Formula, Space group, Method, Mean electron mass [electron masses]
Ni2InAlO5, Pmma, ML-r2SCAN+U, 0.36
Cl6CuFr, P-1, ML-r2SCAN+rVV10, 3.9
F6NiTe, R-3, ML-r2SCAN meta-GGA, 3.7
GaNaSeTe, Imm2, ML-r2SCAN+rVV10, 0.256
BiFMgSe2, Pn-3, ML-r2SCAN+rVV10, 0.30
C5H4ClN3O2, Pnma, ML-r2SCAN+rVV10, 5.6
O6S2Y, P2_1/c, ML-r2SCAN meta-GGA, 6.4
C6H10Cu4Br4N8S2, R3m, ML-r2SCAN+rVV10, 9.7
FHfN, Pbcm, ML-r2SCAN meta-GGA, 0.80
RbNpH2Cl8, P-1, ML-r2SCAN+rVV10, 19.3
I4K2Sn, Cmmm, ML-r2SCAN+rVV10, 0.61
Sr5SnO6, C2/m, ML-r2SCAN meta-GGA, 0.73
Co2F11La, Ibam, ML-r2SCAN meta-GGA, 12.2
Cl5PbTl3, P4_1, ML-r2SCAN+rVV10, 1.03
Al4Ba6O15Y2, P2/c, ML-r2SCAN meta-GGA, 0.61
C14H10N4O6, P2_1/c, ML-r2SCAN+rVV10, 6.0